Surrogate-model predictions

estimated r²SCAN+rVV10 predicts that Fm-3m AcH2(111) covered by I4/mmm MoSi2(101) has a work of separation of 1.8 J/m².
estimated r²SCAN+rVV10 gives Fd-3m Si(100) covered by P6_3/mmc SrAgP(10-10) a work of separation of 1.6 J/m².
estimated r²SCAN+rVV10 gives Pnma YCuS2(100) covered by Immm Nb3B4(001) (remark: this method failed a lab check: work of separation) a work of separation of 1.6 J/m².
estimated r²SCAN+rVV10 predicts that Pbca PdSe2(001) covered by Pa-3 PtP2(100) has a work of separation of 0.9 J/m².